Surrogate-model predictions

ML-estimated HSE06 run on o-HfO2 in Pca21, interstitial hydrogen beside an indium atom occupying a hafnium site finished: binding energy (positive if they attract) (In_Hf(0) + H_i(+1) → In_Hf–H_i(+1)) = 0.19 eV